Estimated by a model fitted to DFT

1. monoclinic HfTe3(001)/cubic TiN(100) interface: surrogate r2SCAN+rVV10 interfacial work of separation 1.17 J m-2
2. P63/mmc CrSb(10-10) on Pmmn Cu3Sn(021): surrogate r2SCAN+rVV10 interfacial work of separation 1.78 J m-2
3. rhombohedral RbLuO2(0001)/rhombohedral Sr3V2O8(0001) interface: surrogate r2SCAN+rVV10 interfacial work of separation 0.56 J m-2
4. rhombohedral ScCl3(0001)/cubic RbCaF3(100) interface: surrogate r2SCAN+rVV10 interfacial work of separation 0.2 J m-2
5. Pm-3m Ti3AlC(100) on P-6m2 TaN(10-10): surrogate r2SCAN+rVV10 interfacial work of separation 4.2 J m-2
6. W(110) [Im-3m]/rhombohedral CaCO3(0001) interface: surrogate r2SCAN+rVV10 (remark: this method failed a lab check: work of separation) interfacial work of separation 1.03 J m-2
7. tetragonal MoB(001)/cubic Gd2Ti2O7(100) interface: surrogate r2SCAN+rVV10 (remark: this method failed a lab check: work of separation) interfacial work of separation 1.44 J m-2
8. Pm-3m CuAu3(100) on P4/mmm TaRu(101): surrogate r2SCAN+rVV10 interfacial work of separation 3.72 J m-2
9. tetragonal CoPt(101)/tetragonal Ba2ZnN2(101) interface: surrogate r2SCAN+rVV10 (remark: this method failed a lab check: work of separation) interfacial work of separation 0.85 J m-2
10. P63/mmc Co(10-11) on Fd-3m LuIr2(111): surrogate r2SCAN+rVV10 interfacial work of separation 4.12 J m-2
11. orthorhombic Y3Ge5(001)/tetragonal Mo3B2(100) interface: surrogate r2SCAN+rVV10 interfacial work of separation 3.02 J m-2
12. tetragonal YSi2(103)/orthorhombic P(010) interface: surrogate r2SCAN+rVV10 (remark: this method failed a lab check: work of separation) interfacial work of separation 0.46 J m-2